Task: estimate the ML-r²SCAN+rVV10 and r²SCAN result for YNH3Cl3 (P-1).
Answer: highest polar LO phonon frequency 3644 cm^-1

Task: estimate the ML-DFT-r2SCAN result for C3H6KO7P (P2_12_12_1) (for T = 300 K).
Answer: heat-capacity-weighted anharmonic linewidth (% of frequency) 6.60

Task: estimate the ML-DFT-HSE06 result for HfInAgS4 (Imma).
Answer: electronic dipole polarizability 24.7 Å³ per formula unit

Q: What does ML-r²SCAN+U and HSE06 give for NiCa2I3Br3 (Pmn2_1)?
A: The total IR intensity is 1190 km/mol.

Q: What does ML-r²SCAN+rVV10 and r²SCAN give for In6P2SeS3 (P2221)?
A: The maximum e33 over all directions is 0.12 C/m².

Task: estimate the ML-DFT-HSE06 result for the (01-120) facet of ordered ZnTe0.2S0.8 (R3m) (from the bulk band edges).
Answer: electron affinity (EA) 3.78 eV

Q: What does ML-DFT-r2SCAN give for Al4NiCe2Si2 (I4/mmm)?
A: The FM stabilisation energy against the most favourable competing order is -6 meV per magnetic atom.

Task: estimate the ML-r²SCAN+rVV10 result for GaBTe4Au2 (R3m).
Answer: longitudinal wave velocity 3.12 km s⁻¹

Q: What does ML-r²SCAN+rVV10 give for BePTe2S (C2/m)?
A: The Poisson's ratio is 0.242.

Q: What does ML-DFT-r2SCAN give for ZnFe4Sr (F-43m)?
A: The solar absorptance αs (opaque) is 38.7 %.

Q: What does ML-DFT-r2SCAN give for In3AuRh2 (Cmmm)?
A: The ε2^inter(1 eV) is 18.7.

Q: What does ML-DFT-r2SCAN give for Ga5FePIr5 (Cmmm)?
A: The reflectance at a wavelength of 650 nm is 51.9 %.